Approximate values from a learned model for possibly hypothetical materials

crystal	space group	functional	largest longitudinal piezoelectric charge coefficient [pC/N]
Cd<sub>2</sub>FeGe<sub>2</sub>As<sub>4</sub>P<sub>2</sub>	R3m, no. 160	ML-r²SCAN	1.8
Na<sub>2</sub>SnO<sub>3</sub>	Cmc2<sub>1</sub>, no. 36	ML-r²SCAN	22.7
BaAg<sub>2</sub>TeO<sub>2</sub>F<sub>4</sub>	Pmn2<sub>1</sub>, no. 31	ML-r²SCAN	16.1
Ba<sub>2</sub>ZnZrSe<sub>5</sub>	Cmm2, no. 35	ML-r²SCAN	6.7
Li<sub>2</sub>VNbO<sub>6</sub>	P4mm, no. 99	ML-r²SCAN	23.7
SrTiTeO<sub>6</sub>	P312, no. 149	ML-r²SCAN	1.1
Te2ZnSiSeS3	Cm	ML-r²SCAN	10.8
Nb<sub>4</sub>Tl<sub>2</sub>O<sub>9</sub>F<sub>4</sub>	P2<sub>1</sub>, no. 4	ML-r²SCAN+rVV10 and r²SCAN	27.1
Mg<sub>2</sub>HgSe<sub>3</sub>	Fdd2, no. 43	ML-r²SCAN	6.5
Ca5Ir2S10	C2221	ML-PBEsol+U	2.5
NaCdGeO3(OH)	C2	ML-r²SCAN	4.8
Ti<sub>2</sub>Ni<sub>2</sub>InBi	I-42d, no. 122	ML-r²SCAN	6.6